ML-r2SCAN+rVV10 predicts that monoclinic Ca1 Sr2 Te4 Y1 [P2/m, No. 10] has a fraction of incident sunlight absorbed by an opaque specimen of 73.4 %.
ML-DFT-r2SCAN gives tetragonal Li1 Sc4 Zn3 [I4/mmm, No. 139] a fraction of incident sunlight absorbed by an opaque specimen of 47.3 %.
ML-DFT-r2SCAN predicts that Sc8Ge3BiTe4 [R-3m] has a fraction of incident sunlight absorbed by an opaque specimen of 57.2 %.
ML-r2SCAN+rVV10 predicts that BaAlAs [Pnma] has a fraction of incident sunlight absorbed by an opaque specimen of 61.5 %.